Approximate values: calculated results with some random noise added.

If you need the metastable transition level below conduction band (+4/+3) for the (Nb_Zr + Cl_O) complex in m-zirconium dioxide, approximate DFT-HSE06 gives about 4.6 eV.
Using approximate DFT-HSE06, we find that the metastable transition level below conduction band (+6/+5) for the (Ge_Zr + C_O) complex in monoclinic zirconium dioxide (remark: the host may rearrange around C_O–Ge_Zr(+6); C_O–Ge_Zr(+6) may not be converged) is 2.53 eV.
Note that the approximate DFT-HSE06 metastable transition level below conduction band (+2/+1) for W on Hf's site next to interstitial O in HfZrO4 (Pc, an ordered alloy) is about 3.57 eV.
Next is interstitial O in HfO2 (Pca21), where approximate DFT-HSE06 puts the metastable transition level below conduction band (-1/-2) at 4.5 eV.
What does approximate DFT-HSE06 give for the metastable transition level below conduction band (0/-1) of the (Si_Al + N_O) complex in alpha-aluminum oxide (R-3c)? about 0.63 eV.
